Surrogate-model predictions

surrogate r²SCAN+rVV10 predicts that cubic NdPt2(111)/cubic YPt2(111) has a work of separation of 4.2 J/m².

surrogate r²SCAN+rVV10 gives trigonal Hf2N2S(01-11)/TiO2(101) [P4_2/mnm] a work of separation of 1.7 J/m².

surrogate r²SCAN+rVV10 gives orthorhombic NiSi(001)/orthorhombic WP2(021) a work of separation of 2.7 J/m².

surrogate r²SCAN+rVV10 gives orthorhombic CsS(010)/monoclinic ZnV2O6(10-1) a work of separation of 0.5 J/m².